Machine-learning estimates, not calculations

estimated r2SCAN+rVV10 predicts that I4/mmm TaNi2(001) on Pmn21 Ag3PS4(010) (remark: this method failed a lab check: work of separation) has an ideal work of separation of 2.51 J/m2.
estimated r2SCAN+rVV10 gives RhTe(10-10) (P6<sub>3</sub>/mmc) grown on CdSnP<sub>2</sub>(100) (I-42d) (remark: this method failed a lab check: work of separation) an ideal work of separation of 1.14 J/m2.
estimated r2SCAN+rVV10 gives La(111) (Fm-3m) grown on MgCu<sub>2</sub>(111) (Fd-3m) an ideal work of separation of 2.62 J/m2.
estimated r2SCAN+rVV10 gives YPt<sub>3</sub>(110) (Pm-3m) grown on Zr(0001) (P6<sub>3</sub>/mmc) an ideal work of separation of 5.62 J/m2.
estimated r2SCAN+rVV10 gives Na(111) (Im-3m) grown on WSe<sub>2</sub>(0001) (P6<sub>3</sub>/mmc) (remark: this method failed a lab check: work of separation) an ideal work of separation of 0.57 J/m2.
estimated r2SCAN+rVV10 predicts that YSi<sub>2</sub>(001) (I4<sub>1</sub>/amd) grown on Pd<sub>3</sub>Te<sub>2</sub>(110) (Cmcm) has an ideal work of separation of 2.67 J/m2.
estimated r2SCAN+rVV10 predicts that Pnma Ca2Si(100) on Pm-3m BaSnO3(100) has an ideal work of separation of 2.63 J/m2.
estimated r2SCAN+rVV10 predicts that the interface between La(001) and rutile-structured MgF<sub>2</sub>(100) (remark: this method failed a lab check: a work of adhesion's change between two substrates) has an ideal work of separation of 0.51 J/m2.
estimated r2SCAN+rVV10 gives NiSi<sub>2</sub>(110) (Fm-3m) grown on Os(10-11) (P6<sub>3</sub>/mmc) an ideal work of separation of 4.55 J/m2.
estimated r2SCAN+rVV10 gives Pnma Cr3C2(100) on I-42m Cu2CdSnS4(001) (remark: this method failed a lab check: work of separation) an ideal work of separation of 2.57 J/m2.
estimated r2SCAN+rVV10 gives Si<sub>2</sub>N<sub>2</sub>O(110) (Cmc2<sub>1</sub>) grown on C(110) (Fd-3m) an ideal work of separation of 2.15 J/m2.
estimated r2SCAN+rVV10 gives CuGaSe<sub>2</sub>(110) (I-42d) grown on BaSiN<sub>2</sub>(010) (Cmce) an ideal work of separation of 0.46 J/m2.
estimated r2SCAN+rVV10 gives MoO<sub>3</sub>(100) (Pnma) grown on In<sub>2</sub>S<sub>3</sub>(001) (I4<sub>1</sub>/amd) an ideal work of separation of 0.36 J/m2.
estimated r2SCAN+rVV10 gives I4/mmm Pa(101) on P63/mmc Cr2AlC(0001) an ideal work of separation of 4.64 J/m2.
estimated r2SCAN+rVV10 gives ThTe(110) (Pm-3m) grown on LaSF(101) (P4/nmm) (remark: this method failed a lab check: work of separation) an ideal work of separation of 1.24 J/m2.
estimated r2SCAN+rVV10 gives Ta<sub>2</sub>Si(101) (I4/mcm) grown on Ti<sub>2</sub>GaN(0001) (P6<sub>3</sub>/mmc) an ideal work of separation of 4.39 J/m2.
estimated r2SCAN+rVV10 predicts that Ag<sub>2</sub>F(10-10) (P-3m1) grown on SrHg(100) (Pm-3m) has an ideal work of separation of 3.27 J/m2.
estimated r2SCAN+rVV10 predicts that HfGe<sub>2</sub>(010) (Cmcm) grown on ThN(100) (Fm-3m) has an ideal work of separation of 3.25 J/m2.
estimated r2SCAN+rVV10 predicts that LaRh<sub>2</sub>(110) (Fd-3m) grown on LaTaO<sub>4</sub>(001) (P2<sub>1</sub>/c) (remark: this method failed a lab check: work of separation) has an ideal work of separation of 1.6 J/m2.
estimated r2SCAN+rVV10 gives Pm-3m TiRe(111) on P6/mmm BaAg5(0001) an ideal work of separation of 2.75 J/m2.
estimated r2SCAN+rVV10 predicts that Ni<sub>2</sub>Ge(100) (Pnma) grown on K<sub>2</sub>SO<sub>4</sub>(001) (Pnma) (remark: this method failed a lab check: work of separation) has an ideal work of separation of 0.64 J/m2.
estimated r2SCAN+rVV10 gives Sn(110) (I4<sub>1</sub>/amd) grown on PaAs(100) (Fm-3m) an ideal work of separation of 1.36 J/m2.
estimated r2SCAN+rVV10 predicts that PaIr<sub>3</sub>(100) (Pm-3m) grown on CoSi<sub>2</sub>(110) (Fm-3m) has an ideal work of separation of 4.7 J/m2.
estimated r2SCAN+rVV10 gives Pnma Ru2Si(010) on P63/mmc Ti(0001) an ideal work of separation of 5.38 J/m2.